# Properties predicted by machine learning for known or invented materials (not simulated directly)

We ran ML-DFT (r2SCAN) on the a-SiO2–Mn3Nb interface (remark: a learned potential made the glass; this method failed a lab check) and found that its effective work function is 4.1 eV.
We ran ML-r²SCAN with HSE06 band edges on TaNi2Ga/Si (001), with Se segregated at the interface (remark: this method failed a lab check) and found that its Φ_Bn is 0.3 eV.
We ran ML-r²SCAN+U on Ca2CoMoO6 (calcium cobalt molybdenum oxide) in P21/c, No. 14 (remark: without LO-TO splitting) and found that its top zone-centre optical mode is 783 cm⁻¹.
When the Rh (001)–RuSi (110) interface is calculated with ML-r²SCAN+rVV10 (remark: this method failed a lab check), the work of separation is 4.9 J m⁻².
When the (101) surface of HfCdZn2 in P4/mmm is calculated with ML-DFT (r2SCAN), the surface energy σ is 1.5 J m⁻².
We ran ML-DFT (r2SCAN) on C14H14AgClN4O4 in P-1, No. 2 and found that its static ε_r is 4.6.
We ran ML-DFT (r2SCAN) on Co8Ir15Zn9 intermetallic in P63cm, No. 185 and found that its shear modulus is 90 GPa.
We ran ML-DFT (r2SCAN) on Mg2Zr4ScTi2Al5 in P-31m, No. 162 and found that its plasma frequency is 2.0 eV.
When SbAs3 in Pmm2, No. 25 is calculated with ML-DFT (r2SCAN) (remark: without LO-TO splitting), the top zone-centre optical mode is 228 cm⁻¹.
When a neutral V_O center in SrWO4 (strontium tungsten oxide) in I41/a, No. 88 (under oxygen-rich conditions) is calculated with ML-DFT (r2SCAN), the formation energy E_f is 5.7 eV.
When Nd2Fe12P7 (neodymium iron phosphide) in P-6, No. 174 is calculated with ML-DFT (r2SCAN) (remark: without LO-TO splitting), the top zone-centre optical mode is 420 cm⁻¹.
When WSi2 on AlSb(001) is calculated with ML-DFT (r2SCAN), the specific interfacial energy is 2.0 J m⁻².
When the (001) surface of LiPt2Ge in P4/mmm is calculated with ML-DFT (r2SCAN), the work function Φ is 4.1 eV.
When CoPuF6 (cobalt plutonium fluoride) in R-3, No. 148 (300 K) is calculated with ML-r²SCAN+U, the phonon thermal conductivity of the isotopically pure crystal is 3 W/(m·K).
We ran ML-r²SCAN+rVV10 on C4H10N2Se in C2/c, No. 15 and found that its effective mass of electrons is 2.1 mₑ.
We ran ML-DFT (r2SCAN) on the Ge(001) surface in I-42d, No. 122 and found that its E_vac − E_VBM is 4.8 eV.
We ran ML-hybrid DFT (HSE06) on AgPrMgTe3 (silver praseodymium magnesium telluride) in P21/m, No. 11 (remark: 4f levels left out) and found that its predicted band gap is 1.0 eV.
We ran ML-DFT (r2SCAN) on Li2ScInO4 (lithium scandium indium oxide) in I-4m2, No. 119 and found that its predicted band gap is 3.7 eV.
We ran ML-r²SCAN+rVV10 on non-crystalline Se0.54As0.33Zn0.13 (remark: a learned potential made the glass) and found that its Young's modulus (Y) is 20 GPa.
We ran ML-r²SCAN+rVV10 on non-crystalline Si0.46Zn0.39Sn0.15O1.61 (remark: a learned potential made the glass) and found that its density is 4.0 g/cm3.
When a (001) slab of Mg3Cr2O9 (magnesium chromium oxide) in Cmcm, No. 63 (from the bulk band edges) is calculated with ML-DFT (r2SCAN), the E_vac − E_VBM is 7.7 eV.
When Ta2Bi7Te11S2 in R3m, No. 160 is calculated with ML-r²SCAN+rVV10, the incompressibility is 30 GPa.
We ran ML-r²SCAN+rVV10 with HSE06 band edges on P63/mcm Hf5Ge3(0001) on I-42d AgInS2(101) (remark: this method failed a lab check) and found that its Φ_Bn is 0.1 eV.
We ran ML-r²SCAN+rVV10 on the nickel–manganese anti-site defect pair in Ni2MnS3 (nickel manganese sulfide) in R3m, No. 160 (charge: 0) and found that its defect formation energy E_form of a closely spaced antisite pair is 0.1 eV.